Machine-learning estimates, not calculations

Calculations on a film of orthorhombic NiSi(001) on tetragonal MnGa(001) with ML-predicted r2SCAN+rVV10 yield an ideal work of separation (W_sep) of 3.66 J/m². Calculations on a film of tetragonal NbAs(001) on hexagonal TaSi2(10-10) with ML-predicted r2SCAN+rVV10 yield an ideal work of separation (W_sep) of 4.33 J/m². With ML-predicted r2SCAN+rVV10, we obtain for a film of Cr(110) on MoN(0001) (δ-MoN structure) (remark: this method has passed no lab check, and failed one on pairs that react) a separation work of 4.58 J/m². Calculations on a film of TiSi2(021) (Cmcm) on rhombohedral Bi3Se4(0001) with ML-predicted r2SCAN+rVV10 yield an ideal work of separation (W_sep) of 1.16 J/m².